Estimates for ideal, clean interfaces

ML-predicted r2SCAN+rVV10 run on Sb₂AsS₂(20-1) (C2/m) on a Sb₂S₃(100) (Pnma) substrate finished: interface separation energy = 0.3 J/m^2